Estimates only: a machine-learned model predicted what each named method would give, and no value below is a calculation or measurement. Some random noise has been added.

Checked the ML-estimated HSE06 neutral binding energy (referenced to the two isolated neutral defects, positive if pairing is favoured) for an added zinc atom on top of the layer next to phosphorus substituting for Se in monolayer WSe2 and got 2.2 eV.
The ML-estimated r²SCAN+rVV10 value of the relaxed work of separation for an interface holding 1.1e15 carbon atoms per square centimetre between Au(111) and C49-structured TiSi2(001) (remark: this method has passed no lab check, and failed one on pairs that react) is about 1.7 J/m².
Evaluating the interstitial trapping energy (energy before capture minus energy after, neutral charge states throughout) for a vacancy with one N on neighbouring lattice sites in diamond-cubic Ge (Fd-3m) after capturing the H_i defect with ML-estimated HSE06 gives 2.3 eV.
Density functional theory with ML-estimated r2SCAN puts the bulk-to-interface transfer energy (dopant energy at the best interface site minus that in the semiconductor) for one boron atom in place of a host Si atom at the boundary between SiGe(100) and a film of a-Y2O3 (remark: an idealized interface; a learned potential made the glass) at -0.6 eV.
Entry for an interstitial nitrogen atom at the interface between GdSi (FeB type) and Ge(100) (remark: an idealized interface): ML-estimated r2SCAN bulk-to-interface segregation energy = about -4.44 eV.
The predicted interfacial work of separation (both surfaces relaxed, impurity retained by the one that binds it more strongly) for the interface between NiAl(110) and VSi2(11-21) containing 9.5e14 atoms/cm² of carbon (remark: this method has passed no lab check, and failed one on pairs that react), using ML-estimated r²SCAN+rVV10, is about 2.09 J/m².
Property: binding energy of the complex for neutral pair from neutral constituents (positive = bound); system: the (Hf_{i}–Mg_{Si}) defect complex in Si-I; ML-estimated HSE06 value: 2.33 eV.
What does ML-estimated r²SCAN+rVV10 give for the separation energy per unit area (after relaxation, impurity kept on the side that minimizes the energy) of Sn(100) in contact with VC(001) across an interface containing a sheet density of 2.6e14 fluorine atoms per cm² (remark: this method has passed no lab check, and failed one on pairs that react)? 0.9 J/m².
The ML-estimated r2SCAN value of the film-substrate work of separation (including relaxation, with the impurity remaining on the surface where it is more stable) for the Pd(111)/corundum-structured In2O3(11-20) stack with 3.3 fluorine atoms per square nanometre between the layers (remark: not checked against measurements) is 1.3 J/m².
Within ML-estimated r²SCAN+rVV10, the film-substrate work of separation (including relaxation, with the impurity remaining on the surface where it is more stable) for an overlayer of NiAl(110) on ZrSi(111) with 1.4e15 atoms/cm² of silicon at the buried interface (remark: this method has passed no lab check, and failed one on pairs that react) comes to 2.4 J/m².
